Machine-learning estimates, not calculations

At the ML-estimated HSE06 level, interstitial Cl next to interstitial Cu in 3C-SiC in F-43m shows a binding energy of the complex formed via Cl_i(-1) + Cu_i(+1) → Cl_i–Cu_i(0) of 1.17 eV.
According to ML-estimated HSE06, the nearest-neighbour pair of substitutional Sn on the Hf site and an extra H atom between lattice sites in monoclinic HfO2 (remark: shallow levels aren't counted) has a -1/-3 ionization level above the VBM of 4.81 eV.
According to ML-HSE06, substitutional Be on the Al site directly beside Ta on the Al sublattice in α-Al2O3 has a pair binding energy (Be_Al(0) + Ta_Al(+2) → Be_Al–Ta_Al(+2)) of 0.44 eV.
According to ML-HSE06, a nearest-neighbor pair of a N atom at an interstitial site and W in place of one Al atom in wurtzite AlN (remark: shallow levels aren't counted) has a transition level below conduction band (-1/-2) of 1 eV.